Approximate values from a learned model for known or invented materials (not simulated directly):

ML-r²SCAN+rVV10 gives orthorhombic Ag1 Mg1 Te4 Zr2 (space group #42) an absorption cross section per unit volume of a small sphere in water from 400 to 700 nm of 9.8 μm²/μm³.
ML-DFT (r2SCAN) gives hexagonal Ni2 Pd1 Sr6 (space group #189) an absorption cross section per unit volume of a small sphere in water from 400 to 700 nm of 29.7 μm²/μm³.
ML-DFT (r2SCAN) predicts that monoclinic Hf1 P2 Sc6 Se3 (space group #12) has an absorption cross section per unit volume of a small sphere in water from 400 to 700 nm of 18.5 μm²/μm³.
ML-DFT (r2SCAN) gives FeB-type LaCu an absorption cross section per unit volume of a small sphere in water from 400 to 700 nm of 22.6 μm²/μm³.
ML-DFT (r2SCAN) predicts that orthorhombic Ag2 Mg5 Y1 (space group #71) has an absorption cross section per unit volume of a small sphere in water from 400 to 700 nm of 17.5 μm²/μm³.
ML-DFT (r2SCAN) predicts that tetragonal Na1 O1 Sc2 Zr1 (space group #123) has an absorption cross section per unit volume of a small sphere in water from 400 to 700 nm of 22.9 μm²/μm³.
ML-DFT (r2SCAN) predicts that orthorhombic Au6 Ba5 Ca1 (space group #71) has an absorption cross section per unit volume of a small sphere in water from 400 to 700 nm of 32.9 μm²/μm³.
ML-DFT (r2SCAN) predicts that tetragonal Pt1 Rh2 Ta2 (space group #127) has an absorption cross section per unit volume of a small sphere in water from 400 to 700 nm of 8.85 μm²/μm³.
ML-DFT (r2SCAN) gives Ti8Ga8Si8Pd7Pt (space group P321) an absorption cross section per unit volume of a small sphere in water from 400 to 700 nm of 12.9 μm²/μm³.
ML-DFT (r2SCAN) gives orthorhombic Cu3 Mo3 Rh6 Tc2 (space group #44) an absorption cross section per unit volume of a small sphere in water from 400 to 700 nm of 7.25 μm²/μm³.
ML-DFT (r2SCAN) predicts that tetragonal Ir1 Rh2 Ta1 (space group #123) has an absorption cross section per unit volume of a small sphere in water from 400 to 700 nm of 5.84 μm²/μm³.
ML-DFT (r2SCAN) predicts that La2Ni2Sn (space group P4/mbm) has an absorption cross section per unit volume of a small sphere in water from 400 to 700 nm of 15.5 μm²/μm³.